# Surrogate-model predictions (not simulated directly)

Rb4PH4I5 (P-4); ML-r2SCAN+rVV10; density: 3.58 g/cm³
Cu2MgGeTe2Se2 (C2, No. 5); ML-HSE; predicted least direct gap: 1.06 eV
Ti6SbSn5 (Immm, No. 71); ML-r²SCAN; lowest plasma frequency: 2.12 eV
Cs3MoH8 (I-42m); ML-r2SCAN shifted to the HSE06 gap; Abbe number: 23.1